ML-r2SCAN with HSE06 band edges predicts that PdGa5 on Si(111) (remark: this method failed a lab check) has an n-type barrier height of 0.72 eV.

ML-HSE predicts that CuZn4GaS6 (space group C222) has an estimated band gap E_g of 2.54 eV.

ML-r2SCAN+rVV10 gives a neutral K-site vacancy (v_K) in K2CuVSe2S2 (space group C2/c) (K-rich regime) a formation energy of 3.70 eV.

ML-r²SCAN predicts that Hf6Ti5Pb5C4O40 (space group C2221) has a bulk modulus B_0 of 132 GPa.

ML-r2SCAN+rVV10 with HSE06 band edges predicts that La on Se's site in AgGaP2Se6 (space group P-31c) (in the growth that favours it most) (remark: further charges may be stable) has an energy of defect formation with the Fermi level at the gap centre of 2.77 eV.

ML-r²SCAN gives CeNi2Sn2 (space group P4/nmm) a ħω_p of 3.53 eV.

ML-r2SCAN+rVV10 predicts that amorphous tantalum boron aluminum oxide (B/(Ta+B+Al) = 0.1, Al/(Ta+B+Al) = 0.06) (remark: a learned potential made the glass) has an energy of formation ΔE_f of -2.98 eV atom⁻¹.

ML-r2SCAN+rVV10 predicts that Pd(111) on B-terminated YB2(0001) (remark: this method failed a lab check) has an ideal work of separation (W_sep) of 4.86 J/m^2.

ML-r2SCAN+rVV10 with HSE06 band edges gives the NbS2/monolayer MoSSe (Se side down) contact (remark: this method failed a lab check) an n-type barrier height of 1.84 eV.

ML-r²SCAN predicts that Ba3MnTa2O9 (space group P-3m1) has a bulk modulus B_0 of 145 GPa.

ML-r2SCAN with HSE06 band edges gives the NbRh3/β-Ga2O3(100) interface (remark: this method failed a lab check) an n-type barrier height of 0.61 eV.

ML-r2SCAN with HSE06 band edges predicts that the Pt3Zn/SiGe(001) interface (remark: this method failed a lab check) has an n-type barrier height of 0.82 eV.

ML-r²SCAN predicts that the Sc5Si3/Si(110) interface, with segregated C has an interface energy E_int of 0.59 J/m^2.

ML-r2SCAN+U gives Ni3(BO3)2 (space group Pnnm) (remark: without LO-TO splitting) a highest Γ-point phonon frequency of 1330 cm-1.

ML-r²SCAN gives Sr2SnGeN4 (space group Pmn2_1) an estimated band gap E_g of 0.99 eV.

ML-r²SCAN predicts that RaAg2GeS4 (space group I-42m) has a high-frequency dielectric constant of 5.88.